Rough figures, taken from calculations and perturbed at random

At the approximate HSE06 level, an As–Be defect pair ($\mathrm{As_{N}}$–$\mathrm{Be_{Ga}}$) in gallium mononitride (GaN) (remark: As_N–Be_Ga can rearrange into a lower defect) shows a (0/1-) thermodynamic transition level above the valence band edge of 1.23 eV.

At the approximate HSE06 level, a Se–Te defect pair ($\mathrm{Se_{As}}$–$\mathrm{Te_{As}}$) in gallium monoarsenide (GaAs) (remark: the host may rearrange around Se_As–Te_As(0); at or just beyond a band edge in HSE06) shows a (2+/0) thermodynamic transition level above the valence band edge of 1.51 eV.

At the approximate HSE06 level, a B–F defect pair ($\mathrm{B_{C}}$–$\mathrm{F_{C}}$) in 4H-carborundum shows a (2+/0) thermodynamic transition level above the valence band edge of 1.41 eV.

According to approximate HSE06, a C–C defect pair ($\mathrm{C_{N}}$–$\mathrm{C_{N}}$) in hexagonal boron nitride has a (1-/2-) thermodynamic transition level above the valence band edge of 3.36 eV.

According to approximate HSE06, a S–N defect pair ($\mathrm{S_{N}}$–$\mathrm{N_{i}}$) in aluminium nitride (AlN) has a (1+/0) thermodynamic transition level above the valence band edge of 1.33 eV.

At the approximate HSE06 level, Mg on Hf's site next to N on O's site in HfZrO4 (space group Pc) (an ordered alloy) (remark: the host may rearrange around Mg_Hf–N_O(0)) shows a (0/1-) thermodynamic transition level above the valence band edge of 2.4 eV.

At the approximate HSE06 level, a vacancy–H defect pair ($\mathrm{Vac_{Be}}$–$\mathrm{H_{i}}$) in alpha-beryllium monoxide shows a (0/1-) thermodynamic transition level above the valence band edge of 1.84 eV.

At the approximate HSE06 level, a N–Zn defect pair ($\mathrm{N_{O}}$–$\mathrm{Zn_{In}}$) in bixbyite diindium trioxide shows a (4+/3+) thermodynamic transition level above the valence band edge of 1 eV.

According to approximate HSE06, a C–C defect pair ($\mathrm{C_{Al}}$–$\mathrm{C_{Al}}$) in α-aluminum(III) oxide has a (4+/3+) thermodynamic transition level above the valence band edge of -0.31 eV.

At the approximate HSE06 level, Cl on Se's site next to Re on W's site in 2H-WSe2 (space group P63/mmc) shows a (1+/0) thermodynamic transition level above the valence band edge of 1.39 eV.

According to approximate HSE06, a Zr vacancy defect in zirconium(IV) silicate (ZrSiO$_4$) (space group I4$_1$/amd) (remark: the host may rearrange around v_Zr(0)) has a (0/2-) thermodynamic transition level above the valence band edge of 1.63 eV.

According to approximate HSE06, a B–Ti defect pair ($\mathrm{B_{Si}}$–$\mathrm{Ti_{Hf}}$) in hafnon (hafnium(IV) silicate) has a (1-/2-) thermodynamic transition level above the valence band edge of 4.14 eV.

According to approximate HSE06, a lanthanum–oxygen divacancy ($\mathrm{Vac_{La}}$–$\mathrm{Vac_{O}}$) in A-type lanthanum sesquioxide has a (1-/2-) thermodynamic transition level above the valence band edge of 4.4 eV.

At the approximate HSE06 level, a C–C defect pair ($\mathrm{C_{N}}$–$\mathrm{C_{Si}}$) in β-trisilicon tetranitride (space group P6$_3$/m) shows a (3+/2+) thermodynamic transition level above the valence band edge of -0.2 eV.

According to approximate HSE06, a S–Cu defect pair ($\mathrm{S_{O}}$–$\mathrm{Cu_{i}}$) in monoclinic hafnium(IV) oxide (remark: S_O–Cu_i(+6) may not be converged; a level of S_O–Cu_i may be missing) has a (6+/4+) thermodynamic transition level above the valence band edge of 1.04 eV.

At the approximate HSE06 level, a N–H defect pair ($\mathrm{N_{O}}$–$\mathrm{H_{i}}$) in anatase titanium(IV) oxide (space group I4$_1$/amd) (remark: N_O–H_i(+6) may not be converged) shows a (6+/0) thermodynamic transition level above the valence band edge of 1.88 eV.

According to approximate HSE06, a Hf–vacancy defect pair ($\mathrm{Hf_{Ga}}$–$\mathrm{Vac_{O}}$) in monoclinic gallium sesquioxide (remark: at or just beyond a band edge in HSE06) has a (1+/0) thermodynamic transition level above the valence band edge of 4.46 eV.

At the approximate HSE06 level, an Al–S defect pair ($\mathrm{Al_{C}}$–$\mathrm{S_{C}}$) in carbon (C) (space group Fd$\bar{3}$m) shows a (1+/0) thermodynamic transition level above the valence band edge of 4.22 eV.

At the approximate HSE06 level, a Sn–vacancy defect pair ($\mathrm{Sn_{In}}$–$\mathrm{Vac_{Ga}}$) in indium gallium zinc oxide (InGaZnO$_4$) (space group P2/m) (ordered alloy structure) shows a (1-/2-) thermodynamic transition level above the valence band edge of 1.37 eV.

According to approximate HSE06, a B–C defect pair ($\mathrm{B_{Si}}$–$\mathrm{C_{N}}$) in disilicon dinitride oxide (Si$_2$N$_2$O) (space group Cmc2$_1$) (remark: B_Si–C_N can rearrange into a lower defect) has a (0/1-) thermodynamic transition level above the valence band edge of 1.72 eV.

At the approximate HSE06 level, a Zn vacancy defect in zinc telluride (ZnTe) shows a (0/1-) thermodynamic transition level above the valence band edge of -0.1 eV.

At the approximate HSE06 level, an Au–H defect pair ($\mathrm{Au_{Si}}$–$\mathrm{H_{i}}$) in elemental silicon (Si) shows a (0/1-) thermodynamic transition level above the valence band edge of 1.15 eV.

According to approximate HSE06, a N–F defect pair ($\mathrm{N_{O}}$–$\mathrm{F_{i}}$) in monoclinic zirconium(IV) oxide (remark: N_O–F_i(+6) can rearrange into a lower defect; the host may rearrange around N_O–F_i(+6); N_O–F_i(+6) may not be converged; N_O–F_i(+4) can rearrange into a lower defect; the host may rearrange around N_O–F_i(+4); N_O–F_i can rearrange into a lower defect) has a (6+/4+) thermodynamic transition level above the valence band edge of 0.32 eV.

According to approximate HSE06, a Ge vacancy defect in zinc-blende SiGe (ordered alloy structure) (remark: v_Ge(+1) can rearrange into a lower defect; v_Ge(0) can rearrange into a lower defect; at or just beyond a band edge in HSE06) has a (1+/0) thermodynamic transition level above the valence band edge of 0.05 eV.